Machine-learning estimates, not calculations

Compound; Symmetry; Case; Theory; Result
HfZrO4; Pc, monoclinic; defect pair of Li at the Hf position and Zn at the Zr position, an ordered alloy; ML-predicted DFT-HSE06; E_bind (Li_Hf^{-} + Zn_Zr^{-} -> (Li_Hf-Zn_Zr)^{2-}, energy cost of separating the pair) 0.95 eV
HfO2; Pca2_1, orthorhombic; defect pair of the Cr interstitial and the H interstitial; surrogate DFT-HSE06; E_bind (Cr_i^{2+} + H_i^{+} -> (Cr_i-H_i)^{3+}, energy cost of separating the pair) -0.18 eV
monoclinic Ga2O3; -; defect pair of C at the Ga position and the Mn interstitial; surrogate DFT-HSE06; E_bind (neutral pair from neutral constituents, energy cost of separating the pair) 1.5 eV
corundum (Al2O3); -; defect pair of Ta at the Al position and a vacancy on the Al sublattice; ML-estimated DFT-HSE06; E_bind (Fermi level in the middle of the gap, energy cost of separating the pair) 3.15 eV
diamond (C); -; defect pair of the Fe interstitial and the Li interstitial; estimated DFT-HSE06; E_bind (neutral pair from neutral constituents, energy cost of separating the pair) 2.54 eV
4H-SiC; P6_3mc, hexagonal; defect pair of O at the C position and Pt at the C position; estimated DFT-HSE06; E_bind (neutral pair from neutral constituents, energy cost of separating the pair) 2.05 eV
Si; -; defect pair of a Mo substitutional and a Pd substitutional; estimated DFT-HSE06; E_bind (Fermi level at the valence band maximum, energy cost of separating the pair) 0.43 eV
h-BN; P63/mmc; Be on B's site next to interstitial O; ML-predicted DFT-HSE06; E_bind (Be_B^{0} + O_i^{0} -> (Be_B-O_i)^{0}, energy cost of separating the pair) 1.85 eV
GaAs; -; defect pair of La at the Ga position and Sc at the Ga position; ML-estimated DFT-HSE06; E_bind (La_Ga^{0} + Sc_Ga^{0} -> (La_Ga-Sc_Ga)^{0}, energy cost of separating the pair) 0.01 eV
m-ZrO2; -; defect pair of N at the O position and the Cr interstitial; estimated DFT-HSE06; E_bind (Fermi level at the host's own trapped hole's level, energy cost of separating the pair) -1.91 eV
zircon-type HfSiO4; -; defect pair of F at the O position and K at the Si position; ML-estimated DFT-HSE06; E_bind (F_O^{+} + K_Si^{2+} -> (F_O-K_Si)^{3+}, energy cost of separating the pair) 0.94 eV
α-quartz GeO2; P3_121, trigonal; defect pair of Cl at the O position and the Be interstitial; estimated DFT-HSE06; E_bind (Fermi level at the conduction band minimum, energy cost of separating the pair) 0.37 eV
rhombohedral perovskite LaAlO3; -; defect pair of a vacancy on the La sublattice and the Na interstitial; ML-estimated DFT-HSE06; E_bind (V_La^{-} + Na_i^{+} -> (V_La-Na_i)^{0}, energy cost of separating the pair) 1.77 eV
wurtzite GaN; P63mc; C on Ga's site next to interstitial F; ML-DFT-HSE06; E_bind (C_Ga^{+} + F_i^{0} -> (C_Ga-F_i)^{+}, energy cost of separating the pair) 1.74 eV
rutile TiO2; P4_2/mnm, tetragonal; defect pair of a vacancy on the O sublattice and the Cr interstitial; surrogate DFT-HSE06; E_bind (V_O^{2+} + Cr_i^{3+} + h⁺ -> (V_O-Cr_i)^{6+}, energy cost of separating the pair) 0.06 eV
beta-Si3N4; P6_3/m, hexagonal; defect pair of P at the Si position and Re at the Si position; surrogate DFT-HSE06; E_bind (Fermi level at the conduction band minimum, energy cost of separating the pair) -0.89 eV